These calculated values have been blurred a little, so none is exact

With approximate r2SCAN, we obtain for Zn(i), q = +2 in YF3 in Pnma (orthorhombic) a migration barrier (along [0 1 0]) of 1.39 eV.